Machine-learning estimates, not calculations

- Nb3Si(110) with a V2C(110) overlayer: ML-estimated r²SCAN+rVV10 separation work 4.6 J/m²
- V3B4(001) with a TbTe(100) overlayer: ML-estimated r²SCAN+rVV10 separation work 2.34 J/m²
- C2/m Pt3Si(10-1) on P21/c LaTaO4(001): ML-estimated r²SCAN+rVV10 (remark: this method failed a lab check: work of separation) separation work 1.64 J/m²
- VFeSb(100) with a SrMg(100) overlayer: ML-estimated r²SCAN+rVV10 (remark: this method failed a lab check: work of separation) separation work 2.21 J/m²